Machine-learning estimates for real and hypothetical materials:

intermetallic YZn₄Ga (space group F4̄3m) | ML-r²SCAN | Drude plasma frequency 5.5 eV
BGePd₆Sn₂ (space group R3̄m) | ML-r²SCAN | Drude plasma frequency 4.1 eV
intermetallic CaCu₆Ga₆ (space group Immm) | ML-r²SCAN | Drude plasma frequency 5.5 eV
barium lanthanum titanium oxide Ba₃LaTi₄O₁₂ (space group P4/mmm) | ML-r²SCAN+U | Drude plasma frequency 2.1 eV